Surrogate-model predictions

estimated r²SCAN+rVV10 gives Pm-3m SmRh(110) on Fm-3m NaCl(100) (remark: this method failed a lab check: work of separation) an interfacial work of separation of 0.5 J m⁻². estimated r²SCAN+rVV10 gives cubic PbTe(100) covered by C15 YPt2(110) (remark: this method failed a lab check: work of separation) an interfacial work of separation of 1.4 J m⁻². estimated r²SCAN+rVV10 predicts that orthorhombic PtGe(001) covered by orthorhombic HfSi2(001) has an interfacial work of separation of 2.2 J m⁻². estimated r²SCAN+rVV10 gives Immm RbO(001) on Ama2 Sr2GeSe4(010) an interfacial work of separation of 0.8 J m⁻². estimated r²SCAN+rVV10 predicts that L10 NbIr(101) covered by tetragonal Zr5Te4(110) has an interfacial work of separation of 2 J m⁻². estimated r²SCAN+rVV10 predicts that hexagonal Nb5N6(10-12) covered by hexagonal ScB2(11-20) has an interfacial work of separation of 3.3 J m⁻². estimated r²SCAN+rVV10 predicts that hexagonal Ru(0001) covered by tetragonal Ir3Si(110) has an interfacial work of separation of 5.5 J m⁻². estimated r²SCAN+rVV10 gives tetragonal Sr2TiO4(001) covered by cubic InSb(110) an interfacial work of separation of 0.4 J m⁻². estimated r²SCAN+rVV10 gives hexagonal SrAs(10-10) covered by ZrSi2-type HfGe2(021) (remark: this method failed a lab check: work of separation) an interfacial work of separation of 1.2 J m⁻². estimated r²SCAN+rVV10 predicts that Pb(001) on β-gallia-structured Al2O3(100) (remark: this method failed a lab check: a work of adhesion's change between two substrates) has an interfacial work of separation of 0.4 J m⁻². estimated r²SCAN+rVV10 predicts that hexagonal Sr(10-11) covered by cubic Fe(100) has an interfacial work of separation of 1.8 J m⁻². estimated r²SCAN+rVV10 predicts that tetragonal Ti2N(210) covered by antifluorite Rh2P(110) has an interfacial work of separation of 3.7 J m⁻². estimated r²SCAN+rVV10 predicts that Fm-3m HfN(100) on Pnma NiGe(101) has an interfacial work of separation of 2.8 J m⁻². estimated r²SCAN+rVV10 predicts that orthorhombic NiGe(001) covered by cubic Cu3Au(100) has an interfacial work of separation of 3 J m⁻². estimated r²SCAN+rVV10 gives hexagonal Li3As(0001) covered by trigonal PtSe2(0001) (remark: this method failed a lab check: work of separation) an interfacial work of separation of 0.6 J m⁻². estimated r²SCAN+rVV10 gives orthorhombic ZnSb(100) covered by tetragonal AlInP2(001) [zincblende (100)] an interfacial work of separation of 1.1 J m⁻². estimated r²SCAN+rVV10 gives cubic BaF2(111) covered by orthorhombic Y4C5(010) (remark: this method failed a lab check: work of separation) an interfacial work of separation of 1.1 J m⁻². estimated r²SCAN+rVV10 predicts that hexagonal VB2(10-11) covered by cubic SrHg(110) has an interfacial work of separation of 2.1 J m⁻². estimated r²SCAN+rVV10 predicts that cubic PrB6(111) covered by tetragonal MoO2(101) has an interfacial work of separation of 2.1 J m⁻². estimated r²SCAN+rVV10 gives hcp Os(0001) covered by cubic ScAl3(111) an interfacial work of separation of 4.2 J m⁻². estimated r²SCAN+rVV10 gives cubic SrTl(110) covered by hexagonal MoC(11-20) an interfacial work of separation of 2.1 J m⁻². estimated r²SCAN+rVV10 predicts that I-42m Cu2CdSnTe4(001) on I4/mmm Cs2HgO2(001) has an interfacial work of separation of 0.3 J m⁻². estimated r²SCAN+rVV10 predicts that Im-3m Na(100) on P6/mmm LaGa2(10-12) has an interfacial work of separation of 1.2 J m⁻². estimated r²SCAN+rVV10 gives Pd(001) on Sr-ended SrHfO3(010) (remark: this method failed a lab check: a work of adhesion's change between two substrates) an interfacial work of separation of 1.3 J m⁻². estimated r²SCAN+rVV10 predicts that tetragonal ZnF2(101) covered by hexagonal TaSi2(0001) (remark: this method failed a lab check: work of separation) has an interfacial work of separation of 1.2 J m⁻². estimated r²SCAN+rVV10 predicts that tetragonal Ta4N5(100) covered by TiSi2(001) (Fddd) has an interfacial work of separation of 2.7 J m⁻². estimated r²SCAN+rVV10 predicts that tetragonal BaTiO3(100) covered by hexagonal Hf3Al3C5(0001) (remark: this method failed a lab check: work of separation) has an interfacial work of separation of 2.7 J m⁻². estimated r²SCAN+rVV10 predicts that rhombohedral AlF3(10-14) covered by CsCl-type SmRh(110) (remark: this method failed a lab check: work of separation) has an interfacial work of separation of 1.5 J m⁻². estimated r²SCAN+rVV10 gives Sn(100) on Al-ended Ta2AlC(0001) (remark: this method has passed no lab check, and failed one on pairs that react) an interfacial work of separation of 1.8 J m⁻². estimated r²SCAN+rVV10 gives tetragonal SnO2(110) covered by tetragonal HfH2(112) (remark: this method failed a lab check: work of separation) an interfacial work of separation of 2.5 J m⁻². estimated r²SCAN+rVV10 predicts that tetragonal NbPd3(112) covered by hexagonal Ta4AlC3(0001) has an interfacial work of separation of 4.6 J m⁻². estimated r²SCAN+rVV10 predicts that P63/mmc Ho(10-10) on Pnma Co2Si(101) has an interfacial work of separation of 4 J m⁻².